# Estimates from a network trained on simulations (not calculations)

ML-hybrid DFT (HSE06) predicts that C replacing O in α-magnesium sulfate (remark: further charges may be stable) has an ε(0/-) − Ev of 4.85 eV.
ML-DD-RSH-CAM predicts that vanadium replacing Sn in Sn4SSe3 [#160] (remark: further charges may be stable) has an ε(0/-) − Ev of 0.40 eV.
ML-r²SCAN+rVV10 with HSE06 band edges predicts that S replacing F in pentafluorophenylsilver [#63] (remark: further charges may be stable) has an ε(0/-) − Ev of 1.90 eV.
ML-hybrid DFT (HSE06) predicts that N on O's site in C10H8Cl4O6Pb [C2/c] (remark: further charges may be stable) has an ε(0/-) − Ev of 1.92 eV.
ML-hybrid DFT (HSE06) gives a missing Ga atom in Be5Ga6O14 [#36] (remark: further charges may be stable) an ε(0/-) − Ev of 1.68 eV.
ML-DD-RSH-CAM gives Zn on Ca's site in Ca2ZnMoO6 [I4/m] (remark: further charges may be stable) an ε(0/-) − Ev of 4.27 eV.
ML-DD-RSH-CAM predicts that Se on the Cd site in Cd5SeS4 [#119] (remark: further charges may be stable) has an ε(0/-) − Ev of 2.23 eV.
ML-r²SCAN with HSE06 band edges gives interstitial Br in LiAlBr4 [P-42c] (remark: further charges may be stable) an ε(0/-) − Ev of 2.21 eV.